Estimates, from a fitted model

# ML-estimated band gap E_g [eV]; ML-estimated shear modulus μ [GPa]
Rb2SeI6, 1.3, 5.8
ScLa3O6, 5.4, 56
OsBr2O, 1.0, 21.8
Al0.15Ga0.85As0.134Sb0.866, 0.9, 33.9
CsSb3Se2O12, 3.8, 28.2
LiPCuO4, 3.3, 44.6
VGa6AsS13, 2.1, 18.5
Sb0.8Cd0.11Ga0.89Te0.2, 0.8, 28.2
Cu3KSn2O6, 2.1, 36.2
AsClLu4O8, 4.9, 58
Cu2GeSe2.26S0.74, 1.1, 26.0
VZn2PrO6 (P-1), 2.7, 42.0
Bi2O2.8S0.2 (R-3m), 2.7, 25.4
Li0.4Na0.6ErO2, 5.9, 58
Cs2NaFe0.85Sc0.15Cl6, 2.5, 10.6
HgTlAsSe3, 1.6, 9.8
TeS4As4 (P21/m), 1.6, 11.1
Hf3K4S14, 2.6, 16.0
ZnSnNa2S4, 2.6, 10.5
Cs2Tm0.97Gd0.03Cl4, 1.9, 8.4
Sb2Se2.5Te0.5, 0.56, 18.3
In0.9Ga0.1As0.12Sb0.88, 0.21, 23.1
Sb2Se2.98S0.02, 1.1, 14.2
SiPdS, 1.0, 58